Compound, Case, Theory, Remark, Formation energy with Fermi level in mid gap [eV]
kiddcreekite Cu₆SnWS₈, "B_S center, under the most favorable growth conditions for the defect", ML-r2SCAN with HSE06 band edges, further charges may be stable, 3.28